Estimates for ideal, clean interfaces

Within ML-estimated r2SCAN+rVV10, Au (001) deposited on ZrSiO4 (100) (remark: this method failed a lab check: a work of adhesion's change between two substrates) is found to have a work of separation of 0.71 J m⁻².

a Ti2O (01-11)/NaCl (100) stack was studied in ML-estimated r2SCAN+rVV10 (remark: this method failed a lab check: work of separation), where its work of separation equals 0.45 J m⁻².

Within ML-estimated r2SCAN+rVV10, a Cu2GeTe3 (121)/MnPt (101) stack is found to have a work of separation of 1.62 J m⁻².

Within ML-estimated r2SCAN+rVV10, an YH2 (111)/Ni (110) stack is found to have a work of separation of 2.8 J m⁻².

a MoP (0001)/Mg2PN3 (100) stack was studied in ML-estimated r2SCAN+rVV10 (remark: this method failed a lab check: work of separation), where its work of separation equals 1.97 J m⁻².

Within ML-estimated r2SCAN+rVV10, a Ni5Ge3 (110)/LiTl (100) stack is found to have a work of separation of 2.12 J m⁻².

a NbGa3 (101)/Sr (0001) stack was studied in ML-estimated r2SCAN+rVV10, where its work of separation equals 2 J m⁻².

Within ML-estimated r2SCAN+rVV10, a Pd4S (100)/In (110) stack is found to have a work of separation of 3 J m⁻².

Sn(100) on Ti-ended Ti2SC(0001) (211 MAX structure) was studied in ML-estimated r2SCAN+rVV10 (remark: this method has passed no lab check, and failed one on pairs that react), where its work of separation equals 3.47 J m⁻².

Within ML-estimated r2SCAN+rVV10, a NiGe (001)/Si3Ge (110) [diamond structure (100)] stack (remark: this method failed a lab check: work of separation) is found to have a work of separation of 2.6 J m⁻².

Pnnm InS(101) on R-3m Th3N4(01-15) was studied in ML-estimated r2SCAN+rVV10, where its work of separation equals 0.86 J m⁻².

Within ML-estimated r2SCAN+rVV10, a MoSi2 (001)/CdSiAs2 (110) stack (remark: this method failed a lab check: work of separation) is found to have a work of separation of 1.36 J m⁻².

Pd (111) deposited on LiYF4 (112) was studied in ML-estimated r2SCAN+rVV10 (remark: this method failed a lab check: a work of adhesion's change between two substrates), where its work of separation equals 0.57 J m⁻².

P4/mbm Ta3B2(111) on Pm-3m YPt3(110) was studied in ML-estimated r2SCAN+rVV10, where its work of separation equals 5.21 J m⁻².

a TaSi2 (0001)/Cs2TeCl6 (111) stack was studied in ML-estimated r2SCAN+rVV10 (remark: this method failed a lab check: work of separation), where its work of separation equals 0.69 J m⁻².

Fm-3m Co2MnSi(110) on P-3m1 Ta2C(01-11) was studied in ML-estimated r2SCAN+rVV10, where its work of separation equals 3.82 J m⁻².